Q: What does ML-r²SCAN give for a dilute Mn solute in Ru (P63/mmc)?
A: The heat of solution with respect to the pure elemental solute is 0.14 eV.

Q: What does ML-r²SCAN give for a dilute Tc solute in hexagonal Ti (P6_3/mmc)?
A: The heat of solution with respect to the pure elemental solute is -0.01 eV.

Task: estimate the ML-r2SCAN+rVV10 result for a dilute Mn solute in monoclinic Sb (C2/m).
Answer: heat of solution with respect to the pure elemental solute 0.49 eV

Task: estimate the ML-r²SCAN result for a dilute Ge solute in face-centered cubic Pt.
Answer: heat of solution with respect to the pure elemental solute -0.72 eV